Ag2 Ca1 F6 Sr1 (P21/c), (011) face, from the bulk band edges | ML-r2SCAN+U | valence band maximum below the vacuum level 6.05 eV
As2 Cs1 Hf1 Te4 Zr3 (Pm) | ML-r²SCAN | predicted bandgap 0.00 eV
monolayer GeS contacted by HfTe2 | ML-r2SCAN+rVV10 | rigid work of separation 0.27 J/m^2
Co13 N5 Sb8 (I-4) | ML-HSE06 | predicted bandgap 0.00 eV
Ca6 Ni1 P3 Pd23 (C2/m) | ML-r²SCAN | ΔEf -0.61 eV atom⁻¹
Mg(0001) in contact with LaB6(111) | ML-r2SCAN+rVV10 (remark: this method failed a lab check) | ideal work of separation (W_sep) 1.21 J/m^2
monolayer GaS contacted by ZrSiTe | ML-r2SCAN+rVV10 with HSE06 band edges (remark: this method failed a lab check) | electron Schottky barrier 1.33 eV
crystalline Sc3Zr electrode on a-HfO2 | ML-r²SCAN (remark: a learned potential made the glass) | unrelaxed work of adhesion 4.42 J/m^2